Ca7Pb24CrO48 in Cmmm; ML-PBEsol; bulk modulus 95 GPa
Ba2Sb2Bi in I4/mmm; ML-HSE06; estimated band gap 0.00 eV